Crystal & Symmetry & Case & Functional & Remark & Result \\
\hline
La2BaCeO6 & P21/c & neutral O vacancy, O-rich & ML-DFT (r2SCAN) & - & defect formation energy 5.42 eV \\
TaNi3 on H-terminated diamond(110) & - & - & ML-r²SCAN with HSE06 band edges & this method failed a lab check & electron barrier 4.87 eV \\
RbAg$_{2}$NbSe$_{4}$ & I$\bar{4}$2m & - & ML-r²SCAN+rVV10 & - & hole mass 0.64 m_e \\
amorphous SiO$_{2}$/HfO$_{2}$ stack with a layer of silver oxide at a cation areal density of 10.9×10¹⁴ cm⁻² & - & - & ML-DFT (r2SCAN) & a learned potential made the glass; this method failed a lab check; the HfO2 is largely crystalline & threshold shift -0.945 V \\
Li$_{6}$SeI$_{4}$ & R$\bar{3}$c & (01$\bar{1}$2) slab & ML-r²SCAN+rVV10 & - & ionization energy 5.85 eV \\
SiO$_{2}$–Al$_{2}$O$_{3}$–Y$_{2}$O$_{3}$ glass (85.7 mol% SiO$_{2}$, 7.4 mol% Al$_{2}$O$_{3}$, 6.9 mol% Y$_{2}$O$_{3}$) & - & - & ML-DFT (r2SCAN) & a learned potential made the glass & formation energy -3.03 eV/atom \\
AlRuTeO$_{6}$ & P2$_{1}$2$_{1}$2 & - & ML-r²SCAN+U+rVV10 & without LO-TO splitting & top optical phonon 786 cm-1 \\
Bi$_{4}$Si$_{3}$O$_{12}$ (110)/InP (100) heterostructure, coincidence cell 2 & - & - & ML-r²SCAN+rVV10 with HSE06 band edges & - & valence offset (film less substrate) -2.05 eV \\
P63/mmc Nd(0001) on I41/amd LuVO4(110) & - & - & ML-r²SCAN+rVV10 with HSE06 band edges & this method failed a lab check; 4f levels left out & electron barrier 0.38 eV \\
Ti$_{3}$Ni$_{4}$Nb$_{4}$ & C2/m & - & ML-DFT (r2SCAN) & - & estimated band gap 0.00 eV \\
Au (111)/hexagonal GaN (11$\bar{2}$0) contact & - & - & ML-r²SCAN+rVV10 with HSE06 band edges & this method failed a lab check & electron barrier 1.31 eV \\
Hf3Zr9W4N24 & Cmc21 & - & ML-DFT (r2SCAN) & - & energy of formation -1.40 eV/atom \\